Estimates, from a fitted model

ML-estimated thermal conductivity λ [W/(cm K)]:
SrMo(PO₄)₂ (C2/m) = 0.0376
BaZr3As4 = 0.087
Cd₀.₈Be₀.₂Te = 0.0176
Mg₂Ge₂AsP₅ = 0.0293
Ga0.8487Al0.0943O = 0.075
RbBe₂AsSe₂S₂ = 0.0142
TbScSe3 = 0.0124
P₂Au = 0.0269
Rb0.92Cs0.08F = 0.0130
SmNiSb = 0.0280
Er2Si2S7 (C2/m) = 0.0191
Cd₀.₇₈Be₀.₂₂Te = 0.0192
CaFe₂As₁.₆P₀.₄ = 0.0305
Ga₁.₈₈Al₀.₁₂Pt = 0.297
YDyO₃ = 0.0372
Er₆Be₃BiSbS₁₅ = 0.0096
CaSnP₂ (I4̄2d) = 0.0451
CaMn0.5Si0.5O3 = 0.0321
CaBaGe = 0.0107
Pr₀.₁₉₆Sm₀.₇₈₄Bi₀.₈₁Te₁.₂₁ = 0.084
SrB₄Se₇ = 0.0207
GeHgI2Cl4 = 0.0055
CaNi(CO₃)₂ = 0.0492
NaLi₂H₄S₁.₉Se₀.₁NO₈ = 0.0097